Machine-learning estimates for possibly hypothetical materials (not calculations).

ML-HSE06 with spin–orbit coupling run on junction between Cd0.125Mg0.875S and GaAs0.6875P0.3125 (substrate: In0.875Al0.125As(001)) (remark: this method failed a lab check) finished: electron barrier from the first layer into the second = -0.7 eV
ML-HSE06 with spin–orbit coupling run on junction between Si0.34375Ge0.65625 and Si0.90625Ge0.09375 (substrate: Si0.25Ge0.75(001)) (remark: this method failed a lab check) finished: electron barrier from the first layer into the second = -0.5 eV
ML-HSE06 with spin–orbit coupling run on junction between In0.125Al0.875As0.6875P0.3125 and In0.25Al0.75P (substrate: GaAs(110)) (remark: this method failed a lab check) finished: electron barrier from the first layer into the second = -0.1 eV
ML-HSE06 with spin–orbit coupling run on junction between InAs and AlAs0.875P0.125 (substrate: GaAs0.3125P0.6875(001)) (remark: this method failed a lab check) finished: electron barrier from the first layer into the second = 0.6 eV
ML-HSE06 with spin–orbit coupling run on junction between Al0.9375Ga0.0625P and In0.0625Al0.5Ga0.4375As0.8125P0.1875 (substrate: Si0.25Ge0.75(001)) (remark: this method failed a lab check) finished: electron barrier from the first layer into the second = 0.6 eV
ML-HSE06 with spin–orbit coupling run on junction between GaAs0.5Sb0.5 and In0.375Ga0.625As0.25Sb0.75 (substrate: ZnTe(001)) (remark: this method failed a lab check) finished: electron barrier from the first layer into the second = 0.1 eV
ML-HSE06 with spin–orbit coupling run on In0.1875Al0.125Ga0.6875As/InAs0.875Sb0.125 on Si0.0625Ge0.9375(001) (remark: this method failed a lab check) finished: electron barrier from the first layer into the second = -0.5 eV
ML-HSE06 with spin–orbit coupling run on junction between In0.5625Al0.3125Ga0.125As and MgSe (substrate: InP(001)) (remark: this method failed a lab check) finished: electron barrier from the first layer into the second = 0.7 eV